Estimates, from a fitted model

# ML-estimated formation enthalpy [eV/atom]; ML-estimated characteristic Debye temperature [K]
beryllium silver fluoride BeAg₂F₄ = -2.14 201
OF4O3 = -0.08 160
intermetallic SnAu₃ = -0.10 144
Bi₄Cl₃ISe₄ = -0.58 144
intermetallic CdEr₆ = -0.15 182
intermetallic Cu₃Rh₂ = 0.02 370
scandium hafnium oxide Sc₄Hf₃O₁₂ = -3.90 538
KNaCl2O7 = -0.79 300
intermetallic Ti₂FeCo = -0.39 434
NdYO3 = -3.84 445
scandium bromide ScBr₃ = -1.99 165
intermetallic ZrZn₂Bi = -0.40 264
neodymium antimonide NdSb₂ = -0.94 221
LaAl5 = -0.33 416
MgSeO4 = -1.67 482
MgIr = -0.31 323
AuGe₄ = 0.05 230
Sr4Al6O13 = -3.43 449
Ge₂N₂O₃Tc = -1.06 460
Mg2PH = -0.58 493
GdMg0.7Co0.3O2.968 = -3.11 476
lutetium bromide LuBr₃ = -2.12 136
intermetallic CaY₆Ni₂₁Hg₂ = -0.37 337
C₂O₂Sr₂ = -1.90 300